Within ML-DFT-HSE06, amorphous As48Ga9Te43 (remark: a learned potential made the glass) is found to have an estimated bandgap energy with band tails omitted of 1.41 eV.
amorphous silicon aluminum yttrium oxynitride (Al/(Si+Al+Y) = 0.14, Y/(Si+Al+Y) = 0.07, N/(N+O) = 0.33) was studied in ML-DFT-r2SCAN (remark: a learned potential made the glass), where its estimated electronic band gap taking tail states into account equals 3.62 eV.
a-Sc0.53Si0.44Al0.03O1.72 was studied in ML-DFT-HSE06 (remark: a learned potential made the glass), where its estimated electronic band gap taking tail states into account equals 5.52 eV.
Within ML-DFT-r2SCAN, amorphous S50Sr50 oxynitride with 24% N (remark: a learned potential made the glass) is found to have an estimated electronic band gap taking tail states into account of 3.11 eV.
Within ML-r²SCAN+D3, a-S0.52Sb0.19Ge0.17Ta0.12 (remark: a learned potential made the glass) is found to have an estimated bandgap energy with band tails omitted of 1.65 eV.
a-Te0.54Se0.27As0.19 was studied in ML-r²SCAN+D3 (remark: a learned potential made the glass), where its estimated bandgap energy with band tails omitted equals 1.06 eV.
amorphous Ge16Si6Te78 was studied in ML-DFT-HSE06 (remark: a learned potential made the glass), where its estimated bandgap energy with band tails omitted equals 1.30 eV.
Within ML-DFT-HSE06, a-Si0.62Ti0.17Mg0.15Sr0.06O1.79 (remark: a learned potential made the glass) is found to have an estimated electronic band gap taking tail states into account of 4.55 eV.